- Co3Ge [P4/mmm]: ML-r²SCAN elastic modulus (E) 205 GPa
- Hf2MoO4(PO4)2 [Pbcn]: ML-r²SCAN elastic modulus (E) 92 GPa
- Ti4InPN2 [P-6m2]: ML-r²SCAN elastic modulus (E) 280 GPa
- Be3TeN4 [P-43m]: ML-r2SCAN+rVV10 elastic modulus (E) 350 GPa
- Ba16AuGe15Si16 [Pnma]: ML-r²SCAN elastic modulus (E) 73 GPa
- RbAlCr4S8 [F-43m]: ML-r²SCAN elastic modulus (E) 94 GPa
- Y5Co4Rh [P4/mmm]: ML-r²SCAN elastic modulus (E) 121 GPa
- Y12Ti8Sb9As6 [Pmmm]: ML-r²SCAN elastic modulus (E) 131 GPa
- WAl2N4 [P63/mmc]: ML-r2SCAN+rVV10 elastic modulus (E) 281 GPa
- Sr30Al3In5Co2 [Immm]: ML-r²SCAN elastic modulus (E) 30 GPa
- V2Al3In [P4/mmm]: ML-r²SCAN elastic modulus (E) 133 GPa
- Ru5Rh2Ni3 [C2/m]: ML-r²SCAN elastic modulus (E) 383 GPa
- K3OCl [Pm-3m]: ML-r²SCAN elastic modulus (E) 37 GPa
- La3Tb2ScS9 [R32]: ML-r²SCAN elastic modulus (E) 70 GPa
- Ba2Mg14ZrSn5Pd [Pmmm]: ML-r²SCAN elastic modulus (E) 74 GPa
- CaTiO3 [Pmma]: ML-r2SCAN+U elastic modulus (E) 267 GPa
- CdHBr [R-3m]: ML-r2SCAN+rVV10 elastic modulus (E) 22 GPa
- RaLa4Hf3ZrO15 [R32]: ML-r²SCAN elastic modulus (E) 187 GPa
- Mo6NbFe [Amm2]: ML-r²SCAN elastic modulus (E) 267 GPa
- Ho4Hf3Se12 [C2/m]: ML-r2SCAN+D4 elastic modulus (E) 51 GPa
- Na6F5 [C2/m]: ML-r²SCAN elastic modulus (E) 56 GPa
- Sb2SiS5 [P2/c]: ML-r2SCAN+rVV10 elastic modulus (E) 28 GPa
- La6Ga2Si3Ni6 [Immm]: ML-r2SCAN+rVV10 elastic modulus (E) 72 GPa
- LuRu3Ge7 [R-3c]: ML-r²SCAN elastic modulus (E) 194 GPa